Estimates, from a fitted model

For each compound: ML-estimated work function [electron volts]; ML-estimated shear modulus [gigapascals]; ML-estimated modulus of compression [GPa]; ML-estimated melting temperature T_m [kelvin]; ML-estimated Debye θ [K]
CrInSe3 = 4.91 22 44 1231 213
Sr9Fe6CuPdO20 = 3.98 55 120 1694 412
BaCuSeI = 4.64 17 35 1194 178
EuOF = 4.19 56 130 2060 358
Hf6SnCI3N = 3.80 43 90 1880 212
CuSb(PSe3)2 = 5.22 13 30 738 176
monoclinic FeP12O5 (P2_1/c, no. 14) = 5.03 36 43 987 455
Ag2P2HC2S2Cl = 5.02 10 23 638 194